{"compound": "Ca₂Fe₂SnMoH₆Pd", "space_group": "P1", "method": "ML-HSE06 hybrid DFT", "estimated band gap [eV]": 0.53}
{"compound": "BaCo₁₀As₆", "space_group": "Pnma", "method": "ML-r2SCAN meta-GGA", "plasma frequency [eV]": 1.33}
{"compound": "ScInTe₃", "space_group": "Cmc2₁", "method": "ML-r2SCAN+rVV10", "remark": "without LO-TO splitting", "highest zone-center phonon [cm-1]": 235}
{"compound": "scandium(101̄0)/monolayer MoSi₂N₄", "method": "ML-r2SCAN+rVV10 with HSE06 band edges", "remark": "this method failed a lab check", "electron barrier [eV]": -0.13}
{"compound": "Ga₂SeCl₂O", "space_group": "R3m", "method": "ML-r2SCAN meta-GGA", "shear modulus [GPa]": 14.7}
{"compound": "glassy Se₈₆Ge₈Ga₆", "method": "ML-r2SCAN with HSE06's shift", "remark": "a learned potential made the glass; this method failed a lab check", "estimated Tauc gap [eV]": 1.49}
{"compound": "C₃₂H₃₄V₄O₁₀", "space_group": "P1̄", "method": "ML-r2SCAN+rVV10", "hole mass [m_e]": 19.6}
{"compound": "Y₃Ge₄(001) (Cmcm) on a SrIn₂P₂(0001) (P6₃/mmc) substrate", "method": "ML-r2SCAN+rVV10 with HSE06 band edges", "remark": "this method failed a lab check", "electron barrier [eV]": 0.84}
{"compound": "glassy Se₄₁Ge₃₉Sb₂₀", "method": "ML-r2SCAN+rVV10", "remark": "a learned potential made the glass", "Young's modulus [GPa]": 31.5}
{"compound": "Na2Sn(OH)6", "space_group": "P21/c", "system": "(010) surface, from the bulk band edges", "method": "ML-HSE06 hybrid DFT", "ionization potential [eV]": 7.04}
{"compound": "crystalline NbRe gate electrode on amorphous hafnium silicate", "method": "ML-r2SCAN meta-GGA", "remark": "a learned potential made the glass; this method failed a lab check", "effective work function [eV]": 4.26}
{"compound": "Cs2ZnSiTe3S", "space_group": "Cm", "system": "Zr on Zn's site", "method": "an ML model of the study of a defect (r2SCAN, against HSE06's band edges)", "remark": "further charges may be stable", "defect's formation energy in mid-gap, under the growth that favours it [eV]": 2.37}
{"compound": "MnIr(110) (P4/mmm)/hafnium oxide (010) (Pbca)", "method": "ML-r2SCAN+rVV10", "remark": "this method failed a lab check", "work of separation [J/m²]": 2.27}
{"compound": "Sr₃Sn₂Se₅", "space_group": "C2", "method": "ML-r2SCAN+rVV10", "electron effective mass [m_e]": 0.33}
{"compound": "PtGe2 on Si(001), with segregated Ba", "method": "ML-r2SCAN with HSE06 band edges", "remark": "this method failed a lab check", "electron barrier [eV]": 0.44}
{"compound": "Th6SiSb2Se13", "space_group": "P4/mmm", "method": "ML-HSE06 hybrid DFT", "estimated band gap [eV]": 0.00}